Rough figures, taken from calculations and perturbed at random

compound, symmetry, case, method, remark, result
monoclinic hafnia, No. 14, F–Sr defect pair (F_O–Sr_Hf), approximate HSE, the host may rearrange around F_O–Sr_Hf(+1), trap level Et − Ev (+/-) 0.84 eV
HfZrO4 (HZO), No. 7, "F–Y defect pair (F_O–Y_Hf), alloy with ordered site occupancy", approximate HSE, -, binding energy of the complex (positive if bound) for F_O′ + Y_Hf′ → (F_O-Y_Hf)′′ 0.24 eV